A fitted model's guesses for real and hypothetical materials

Task: estimate the ML-r²SCAN+rVV10 shifted to the HSE06 gap result for GaGeH19C7 (P21/m).
Answer: efficiency of an ideal solar cell 0.5 μm thick by direct absorption 0 %

Q: What does ML-r²SCAN shifted to the HSE06 gap give for GdCrOSe2 (P63mc)?
A: The efficiency of an ideal solar cell 0.5 μm thick by direct absorption is 18 %.

Task: estimate the ML-r²SCAN shifted to the HSE06 gap result for palladium(II) oxychloride (P1).
Answer: efficiency of an ideal solar cell 0.5 μm thick by direct absorption 20 %

Task: estimate the ML-r²SCAN shifted to the HSE06 gap result for CaPt(SeO4)2 (P-3).
Answer: efficiency of an ideal solar cell 0.5 μm thick by direct absorption 0 %

Task: estimate the ML-r²SCAN shifted to the HSE06 gap result for CuGaSi2N4 (Pc).
Answer: efficiency of an ideal solar cell 0.5 μm thick by direct absorption 0 %

Q: What does ML-r²SCAN+U+rVV10 shifted to the HSE06 gap give for SrSb2F8 (C2/m)?
A: The efficiency of an ideal solar cell 0.5 μm thick by direct absorption is 0 %.

Task: estimate the ML-r²SCAN shifted to the HSE06 gap + spin-orbit coupling result for ZnHfWO6 (P-421m).
Answer: efficiency of an ideal solar cell 0.5 μm thick by direct absorption 0 %

Task: estimate the ML-r²SCAN+rVV10 shifted to the HSE06 gap result for K2CdZnAs2 (Ibam).
Answer: efficiency of an ideal solar cell 0.5 μm thick by direct absorption 26 %